Machine-learned estimates follow: all values approximate what the named method would give, and none is a calculation or measurement. Some random noise has been added.

Modelling interstitial zinc at the plane of contact between Sc5Sn3 (relaxed from COD 8104090) and Si(100) (remark: an idealized interface) with surrogate r²SCAN, one finds that the best-site segregation energy is -2.0 eV.
For an interface between ZrSi and Ge(110) containing interstitial sodium (remark: an idealized interface), surrogate r²SCAN gives the segregation energy as about -0.6 eV.
Using surrogate r²SCAN, we find that the segregation energy for an extra iron atom between lattice sites at the interface of Ge(110) with an overlayer of Hf3Ge2 (U3Si2 type) (remark: an idealized interface) is -2.9 eV.
The surrogate r²SCAN functional places the solute segregation energy (energy with the dopant at its preferred interface site less that with it in the semiconductor) for a single silver interstitial located at the Si(100)/Ti2AlN (MAX phase) boundary (remark: an idealized interface) at about -1.9 eV.
Here the minimum segregation energy (interface minus semiconductor interior, at the most favourable site) for the antimony-on-Ge substitution sitting between the Mo3Ge (A15) film and the Ge(111) surface (remark: an idealized interface) is given by surrogate r²SCAN as -0.9 eV.
System: the gold interstitial at the interface of Si(110) with an overlayer of Cu (fcc) (remark: an idealized interface); functional: surrogate r²SCAN; interfacial segregation energy: -2.0 eV.
The surrogate r²SCAN prediction for the interface segregation energy (lowest-energy interface site minus semiconductor bulk site) of zirconium at an interstitial site at the interface that Ge(110) forms with YNi (remark: an idealized interface) is -2.3 eV.
Surrogate r²SCAN predicts the interfacial dopant segregation energy for the Ga0.9Al0.1O1.5/Si(100) interface with selenium on a host lattice site (remark: an idealized interface; a learned potential made the glass) to be about -1.4 eV.
